Compound & Symmetry & Case & Functional & Ionization energy [eV] \\
\hline
Al1 In1 P2 & Cm & (110) face, from the bulk band edges & ML-DFT (r2SCAN) & 5.56 \\
I1 La1 Ni1 O6 & P312 & (2-1-12) face, from the bulk band edges & ML-DFT (r2SCAN) & 6.40 \\